Estimates, from a fitted model

# ML-estimated bandgap [eV]; ML-estimated melting temperature T_m [K]; ML-estimated thermal conductivity [W/(m K)]; ML-estimated formation enthalpy [eV/atom]; ML-estimated modulus of compression [GPa]
BaSnS0.6O2.4 2.55, 1700, 4.01, -2.35, 119
Al0.2B0.8As 1.78, 1800, 178, -0.17, 123
CsBiO2 2.90, 1000, 1.10, -1.44, 24.2
GeSe4SrZn 2.45, 1200, 1.04, -1.06, 35.4
Pbcn Bi2Mo1.8S0.2O9 2.81, 1100, 1.58, -1.73, 52
Yb2Mn4SiO11 1.90, 1800, 2.68, -2.74, 161
In1.9Bi0.1Te3 0.98, 930, 0.72, -0.41, 24.4
La2NBr3 3.74, 1300, 1.36, -2.24, 39.0
CsPbI1.54Br1.46 2.09, 770, 0.238, -1.24, 13.6
Ag6PO5Cl 2.19, 1000, 0.73, -0.91, 71
Sr3Cr2B4O12 3.30, 1900, 4.19, -2.91, 120
NdAl0.97In0.03O3 5.90, 2200, 6.1, -3.67, 193
Li2ZnGeS2.8Se1.2 2.84, 1100, 3.00, -1.02, 47.1
TaCu2.94Ag0.06Se4 2.37, 1300, 3.18, -0.56, 38.4
Na2HoHgSe4 2.00, 1200, 0.79, -1.27, 38.9
CdSi0.1Ge0.9P2 (P-4m2, no. 115) 1.70, 1100, 6.9, -0.17, 78
La3W4O16F 4.12, 1600, 1.82, -2.90, 95
P63/mmc La0.8Pr0.2O2F0.92 3.80, 1700, 2.12, -3.25, 109
LaGa0.95Al0.05O3 4.57, 1900, 4.88, -3.12, 171
CsGa5Se8 (P-42m, no. 111) 2.44, 1300, 1.23, -0.89, 32.3
Cu3As0.93Sb0.07S4 1.26, 950, 2.92, -0.23, 80
CsLi2AlO3 (Pnma, no. 62) 5.90, 1400, 1.57, -2.55, 59
Cd3As1.39P0.61 0.18, 1000, 1.57, -0.16, 58
MoSe0.66S1.34 1.80, 1500, 35.6, -0.92, 54